These calculated values have been blurred a little, so none is exact

4H-SiC (space group P63mc), B on C's site next to interstitial C by approximate HSE06 (remark: B_C–C_i(+3) has rearranged away from the named sites) → E_bind (B_C^+ + C_i^2+ -> (B_C-C_i)^3+, > 0 is attractive) 4.69 eV
baddeleyite-type hafnia, complex of the H interstitial and C on the O site by approximate HSE06 → E_bind (neutral pair from neutral constituents, > 0 is attractive) 4.1 eV
wurtzite GaN (space group P63mc), Sn on Ga's site next to a vacancy of N by approximate HSE06 → E_bind (Sn_Ga^+ + V_N^0 -> (Sn_Ga-V_N)^+, > 0 is attractive) 0.58 eV
Si (silicon), complex of the O interstitial and substitutional Au by approximate HSE06 → E_bind (Au_Si^0 + O_i^0 -> (Au_Si-O_i)^0, > 0 is attractive) 0.56 eV